Ti8AlGe2 (C2/m) was studied in ML-LDA, where its shear modulus equals 54 GPa.
Within ML-r2SCAN+rVV10 with HSE06 band edges, monoclinic HfTe$_{3}$(001) deposited on orthorhombic CaB$_{2}$O$_{4}$(101) (remark: this method failed a lab check) is found to have an electron barrier of 4.11 eV.
The (310) surface of ErRh3B (Pm-3m) was studied in ML-r²SCAN, where its work function equals 4.16 eV.
Within ML-r2SCAN+rVV10, CsTlRe$_{2}$B$_{8}$N$_{4}$O$_{14}$ (P$\bar{1}$, no. 2) is found to have an electron effective mass of 10.7 m_e.
Within ML-r2SCAN+rVV10, Ca(001) on Nb2C(01−11) (anti-CdI2 structure) (remark: this method failed a lab check) is found to have a work of separation of 1.78 J/m².
La2Bi2Ti3O12 (I4/mmm) was studied in ML-r²SCAN, where its static dielectric constant equals 167.
Within ML-r2SCAN+rVV10, ordered Cs$_{0.5}$K$_{0.5}$Se (Pmc2$_{1}$, no. 26) is found to have a hole mass of 2.37 m_e.
Se$_{7}$O$_{6}$F$_{30}$ (111) (P4$_{2}$/mmc, no. 131) was studied in ML-r2SCAN+rVV10, where its surface energy equals 0.12 J/m2.